{"formula": "Ga4Ag7Ca3", "sg": "C2/m, no. 12", "xc": "ML-r²SCAN", "intraband plasma frequency [eV]": 4.19}
{"formula": "PtCu2Ta8C", "sg": "P213, no. 198", "xc": "ML-r²SCAN", "intraband plasma frequency [eV]": 2.15}
{"formula": "HfZrIn", "sg": "I4mm", "xc": "ML-r²SCAN", "intraband plasma frequency [eV]": 3.91}
{"formula": "V8ZrSc3", "sg": "P3m1, no. 156", "xc": "ML-r²SCAN", "intraband plasma frequency [eV]": 2.26}
{"formula": "Zr5P", "sg": "C2/m, no. 12", "xc": "ML-r²SCAN", "intraband plasma frequency [eV]": 2.91}
{"formula": "TaMn2Ge6", "sg": "P4/nmm, no. 129", "xc": "ML-r²SCAN", "intraband plasma frequency [eV]": 2.60}
{"formula": "Au2TiZr3", "sg": "Cmmm, no. 65", "xc": "ML-r²SCAN", "intraband plasma frequency [eV]": 2.84}
{"formula": "Co9V4Al2Nb7", "sg": "I4/mmm, no. 139", "xc": "ML-r²SCAN", "intraband plasma frequency [eV]": 2.61}
{"formula": "Cr3Se4", "sg": "R3m, no. 160", "xc": "ML-r²SCAN", "intraband plasma frequency [eV]": 1.57}
{"formula": "Pt4CaSi3", "sg": "P4/mmm, no. 123", "xc": "ML-r²SCAN", "intraband plasma frequency [eV]": 4.87}
{"formula": "Sn5Ni2", "sg": "P-3m1, no. 164", "xc": "ML-r²SCAN", "intraband plasma frequency [eV]": 5.22}
{"formula": "HfS", "sg": "P4/nmm", "xc": "ML-r²SCAN", "unscreened plasma frequency ω_p from the r²SCAN functional [eV]": 4.90}
{"formula": "CoZn4Ta6Ba2As6", "sg": "Cmc21, no. 36", "xc": "ML-r²SCAN", "intraband plasma frequency [eV]": 1.78}
{"formula": "Ni9Nb2Mg", "sg": "P4/mmm, no. 123", "xc": "ML-r²SCAN", "intraband plasma frequency [eV]": 2.03}
{"formula": "ReTaZr", "sg": "I4mm, no. 107", "xc": "ML-r²SCAN", "unscreened plasma frequency ω_p from the r²SCAN functional [eV]": 5.29}
{"formula": "InCu2La2", "sg": "Cmmm, no. 65", "xc": "ML-r²SCAN", "intraband plasma frequency [eV]": 3.83}